Machine-learning estimates, not calculations

compound	symmetry	case	theory	remark	result
zinc-blende GaAs	F-43m	complex of one Al atom in place of a host Ga atom and the Re-on-Ga substitution at nearest-neighbour separation	estimated HSE06	shallow levels aren't counted	E(+2/+1) − E_VBM 0.21 eV
In0.5Ga0.5As, with In and Ga in alternate (001) planes (the real alloy is mostly random)	-	Ba_In-N_As complex	ML-HSE06	-	charge-conserving binding energy for Ba_In(0) + N_As(0) → Ba_In–N_As(0) 0.83 eV